## Sn [C2/m], Sr as a dilute alloying solute
ML-r²SCAN+rVV10 results
heat of solution ΔH_sol from the pure element: -0.96 eV

## RbGaH3 [P-62m]
ML-r2SCAN results
hole eff. mass: 2.00 mₑ